Machine-learning estimates, not calculations

With estimated hybrid DFT (HSE06), we obtain for the (Cu<sub>i</sub> + Ag<sub>Zr</sub>) complex in monoclinic ZrO<sub>2</sub> (remark: shallow levels aren't counted) a transition level above valence band (0/-1) of 1.63 eV. Calculations on C on O's site next to Ge on Ga's site in β-Ga2O3 (space group C2/m) with ML-predicted hybrid DFT (HSE06) (remark: shallow levels aren't counted) yield a transition level above valence band (+5/+1) of 1.95 eV. Calculations on Nb on Sc's site next to P on Sc's site in cubic Sc2O3 (space group Ia-3) with ML-hybrid DFT (HSE06) (remark: shallow levels aren't counted) yield a transition level above valence band (+1/0) of 4.26 eV. Calculations on interstitial Al next to interstitial Cu in α-Al2O3 (space group R-3c) with surrogate hybrid DFT (HSE06) (remark: shallow levels aren't counted) yield a transition level above valence band (+2/0) of 6.75 eV. Calculations on the (F<sub>i</sub> + Mg<sub>Hf</sub>) complex in ferroelectric orthorhombic HfO<sub>2</sub> with ML-predicted hybrid DFT (HSE06) (remark: shallow levels aren't counted) yield a transition level above valence band (-1/-3) of 1.87 eV. Calculations on the (N<sub>i</sub> + P<sub>Ca</sub>) complex in Ca1 F2 (space group Fm-3m, no. 225) with ML-predicted hybrid DFT (HSE06) (remark: shallow levels aren't counted) yield a transition level above valence band (0/-2) of 6.88 eV. Calculations on Ga on C's site next to Sb on Si's site in 3C-SiC (space group F-43m) with ML-estimated hybrid DFT (HSE06) (remark: shallow levels aren't counted) yield a transition level above valence band (+2/+1) of 0.19 eV. With ML-hybrid DFT (HSE06), we obtain for the (Fe<sub>i</sub> + Sn<sub>Al</sub>) complex in wurtzite AlN (remark: shallow levels aren't counted) a transition level above valence band (+1/0) of 4.26 eV. With ML-estimated hybrid DFT (HSE06), we obtain for the (P<sub>O</sub> + Nb<sub>In</sub>) complex in bixbyite In<sub>2</sub>O<sub>3</sub> (remark: shallow levels aren't counted) a transition level above valence band (+7/+5) of 0.87 eV. Calculations on the (Re<sub>W</sub> + K<sub>W</sub>) complex in 2H-WSe<sub>2</sub> with ML-predicted hybrid DFT (HSE06) (remark: shallow levels aren't counted) yield a transition level above valence band (0/-1) of 0.51 eV. With surrogate hybrid DFT (HSE06), we obtain for Hf on Al's site next to S on O's site in rhombohedral LaAlO3 (space group R-3c) (remark: shallow levels aren't counted) a transition level above valence band (+5/+3) of 0.91 eV. With ML-hybrid DFT (HSE06), we obtain for the (N<sub>Ge</sub> + Ga<sub>Si</sub>) complex in zincblende Si<sub>0.5</sub>Ge<sub>0.5</sub> (ordered arrangement of the alloy atoms) (remark: shallow levels aren't counted) a transition level above valence band (0/-1) of 0.89 eV. Calculations on the (Se<sub>O</sub> + Al<sub>In</sub>) complex in Ga1 In1 O4 Zn1 (space group P2/m, no. 10) (ordered arrangement of the alloy atoms) with ML-predicted hybrid DFT (HSE06) (remark: shallow levels aren't counted) yield a transition level above valence band (+2/+1) of 0.97 eV. With ML-predicted hybrid DFT (HSE06), we obtain for the (Fe<sub>i</sub> + W<sub>Ce</sub>) complex in cubic CeO<sub>2</sub> (remark: shallow levels aren't counted) a transition level above valence band (-1/-2) of 3.45 eV. With estimated hybrid DFT (HSE06), we obtain for the (V<sub>O</sub> + Mg<sub>Zr</sub>) complex in ordered Hf<sub>0.5</sub>Zr<sub>0.5</sub>O<sub>2</sub> (space group Pc, no. 7) (ordered arrangement of the alloy atoms) (remark: shallow levels aren't counted) a transition level above valence band (0/-1) of 4.41 eV. With ML-estimated hybrid DFT (HSE06), we obtain for the (H<sub>i</sub> + In<sub>Y</sub>) complex in cubic Y<sub>2</sub>O<sub>3</sub> (remark: shallow levels aren't counted) a transition level above valence band (+1/-1) of 3.53 eV.